Estimates for ideal, clean interfaces

When a film of Cs(110) on Li$_{2}$Te(111) is calculated with ML-estimated r2SCAN+rVV10 (remark: this method failed a lab check: work of separation), the work of separation (WoS) is 0.31 J m⁻². We ran ML-estimated r2SCAN+rVV10 on Pcca BiGaO3(010) on Pnma Sr2Sn(100) and found that its work of separation (WoS) is 2.01 J m⁻². When a film of Sr$_{3}$P$_{2}$O$_{8}$(0001) on Te$_{2}$O$_{5}$(001) is calculated with ML-estimated r2SCAN+rVV10, the work of separation (WoS) is 0.56 J m⁻². We ran ML-estimated r2SCAN+rVV10 on the interface between Pt(001) and B-terminated aluminium diboride-type AlB$_{2}$(0001) (remark: this method has passed no lab check, and failed one on pairs that react) and found that its interfacial cleavage energy is 3.76 J m⁻². We ran ML-estimated r2SCAN+rVV10 on a film of AuSn(10$\bar{1}$0) on Ni$_{2}$Si(100) and found that its work of separation (WoS) is 2.26 J m⁻². When Pm-3m CuAu3(110) on Fm-3m LuN(100) is calculated with ML-estimated r2SCAN+rVV10 (remark: this method failed a lab check: work of separation), the work of separation (WoS) is 1.67 J m⁻². We ran ML-estimated r2SCAN+rVV10 on P6/mmm MgB2(10-11) on I-4 Zr3Te(110) and found that its work of separation (WoS) is 3.61 J m⁻². When a film of Bi$_{2}$Te$_{2}$Se(0001) on Sr$_{2}$GeSe$_{4}$(100) is calculated with ML-estimated r2SCAN+rVV10, the work of separation (WoS) is 0.29 J m⁻². When a film of NbP(001) on LaSF(001) is calculated with ML-estimated r2SCAN+rVV10 (remark: this method failed a lab check: work of separation), the work of separation (WoS) is 2.23 J m⁻². We ran ML-estimated r2SCAN+rVV10 on a film of Mo(110) on NiMnSb(110) and found that its work of separation (WoS) is 3.49 J m⁻². We ran ML-estimated r2SCAN+rVV10 on a film of Cr$_{3}$C$_{2}$(101) on Pd$_{7}$Se$_{4}$(110) and found that its work of separation (WoS) is 3.26 J m⁻². We ran ML-estimated r2SCAN+rVV10 on Im-3m Mo(111) on I4/mcm KInTe2(100) (remark: this method failed a lab check: work of separation) and found that its work of separation (WoS) is 1.96 J m⁻². We ran ML-estimated r2SCAN+rVV10 on Fm-3m Ag(100) on R-3m Sr2NI(11-20) (remark: this method failed a lab check: work of separation) and found that its work of separation (WoS) is 0.85 J m⁻². We ran ML-estimated r2SCAN+rVV10 on P42/mnm RuO2(100) on Cmcm NiB(111) and found that its work of separation (WoS) is 2.03 J m⁻². We ran ML-estimated r2SCAN+rVV10 on the interface between Zn(0001) and rock salt-type TiN(001) (remark: this method has passed no lab check, and failed one on pairs that react) and found that its interfacial cleavage energy is 1.12 J m⁻². When a film of ZrTe(10$\bar{1}$0) on Sr$_{2}$NI(10$\bar{1}$4) is calculated with ML-estimated r2SCAN+rVV10 (remark: this method failed a lab check: work of separation), the work of separation (WoS) is 0.43 J m⁻². We ran ML-estimated r2SCAN+rVV10 on a film of FeNi$_{3}$(100) on Mo$_{2}$B(001) and found that its work of separation (WoS) is 6 J m⁻². When the interface between Mo(110) and BaO-terminated cubic perovskite-type BaSnO$_{3}$(001) is calculated with ML-estimated r2SCAN+rVV10 (remark: this method failed a lab check: a work of adhesion's change between two substrates), the interfacial cleavage energy is 1.07 J m⁻². We ran ML-estimated r2SCAN+rVV10 on a film of HoS(100) on SrSnO$_{3}$(001) (remark: this method failed a lab check: work of separation) and found that its work of separation (WoS) is 2.09 J m⁻². When a film of HfSiS(001) on Sm(0001) is calculated with ML-estimated r2SCAN+rVV10, the work of separation (WoS) is 1.89 J m⁻². We ran ML-estimated r2SCAN+rVV10 on a film of Ba$_{2}$ZnAs$_{2}$(010) on BaS$_{3}$(100) and found that its work of separation (WoS) is 0.92 J m⁻². We ran ML-estimated r2SCAN+rVV10 on a film of KDyS$_{2}$(0001) on AgLaOS(001) and found that its work of separation (WoS) is 0.99 J m⁻². When P63/mmc Nb2GaC(10-10) on Fm-3m Pd(111) is calculated with ML-estimated r2SCAN+rVV10, the work of separation (WoS) is 3.27 J m⁻². When a film of Ca(110) on Ag(110) is calculated with ML-estimated r2SCAN+rVV10, the work of separation (WoS) is 1.94 J m⁻².